A fitted model's guesses for real and hypothetical materials (not first-principles results):

With ML-DFT (r2SCAN), we obtain for SnYb6LiP9 (space group Fdd2) a density of 6.75 g/cm³.

Calculations on La8GeAs5 (space group I-4) with ML-r²SCAN+rVV10 yield a density of 6.59 g/cm³.

With ML-DFT (r2SCAN), we obtain for NiMo3S4 (space group P21/m) a density of 5.88 g/cm³.

Calculations on HfSr2NiIr2Ga3 (space group Amm2) with ML-DFT (r2SCAN) yield a density of 9.3 g/cm³.

With ML-r²SCAN+rVV10, we obtain for N20H20I6O4PS8 (space group P-1) a density of 2.96 g/cm³.

Calculations on ZnHgCd2Te4 (space group I-42m) with ML-r²SCAN+rVV10 yield a density of 6.34 g/cm³.

With ML-DFT (r2SCAN), we obtain for RuCoPTe (space group Pmn21) a density of 7.92 g/cm³.

With ML-DFT (r2SCAN), we obtain for Ca3GaAs3 (space group Pnma) a density of 3.97 g/cm³.

Calculations on Au4CdK2S4 (space group Ibam) with ML-DFT (r2SCAN) yield a density of 6.48 g/cm³.

Calculations on IrNiO4 (space group I41md) with ML-r²SCAN+U yield a density of 8.62 g/cm³.

Calculations on Nb5Ba3Te14N (space group C2/m) with ML-r²SCANh yield a density of 5.80 g/cm³.

With ML-r²SCAN+rVV10, we obtain for Co3SbP2 (space group Pnma) a density of 7.65 g/cm³.

With ML-DFT (r2SCAN), we obtain for NbPt8Zn2 (space group C2/m) a density of 17.7 g/cm³.

With ML-DFT (r2SCAN), we obtain for CaMn4Sb12 (space group Im-3) a density of 6.54 g/cm³.

Calculations on SrAlMg (space group Pnma) with ML-DFT (r2SCAN) yield a density of 2.71 g/cm³.

With ML-DFT (r2SCAN), we obtain for SiCu2Zn (space group Pnma) a density of 6.97 g/cm³.

Calculations on Al4Ba5Te4Se7 (space group Imm2) with ML-r²SCAN+rVV10 yield a density of 4.82 g/cm³.

With ML-r²SCAN+rVV10, we obtain for Na2Nb15Ag3O40 (space group Fdd2) a density of 5.45 g/cm³.

With ML-DFT (r2SCAN), we obtain for IrNiU2Cs2O12 (space group Cm) a density of 6.62 g/cm³.

With ML-r²SCANh, we obtain for SrGe4O9 (space group C2) a density of 4.86 g/cm³.

With ML-DFT (r2SCAN), we obtain for Ba14Sm12HfZrO36 (space group I4mm) a density of 6.64 g/cm³.

Calculations on C10H12Sb4O2AsZn (space group P-1) with ML-r²SCAN+rVV10 yield a density of 3.07 g/cm³.

Calculations on Zr16Cu2Ir3Pd3 (space group Cmmm) with ML-DFT (r2SCAN) yield a density of 8.67 g/cm³.

With ML-r²SCAN+rVV10, we obtain for PoI (space group C2/m) a density of 6.83 g/cm³.